Estimated by a model fitted to DFT

[surrogate r²SCAN+rVV10] Sb2S3(100) (Pnma)/CeO2(110) (Fm-3m) junction: work of separation per unit area = 0.45 J/m2
[surrogate r²SCAN+rVV10] TaN(100) (Fm-3m)/MgSe2(110) (Pa-3) junction (remark: this method failed a lab check: work of separation): work of separation per unit area = 1.65 J/m2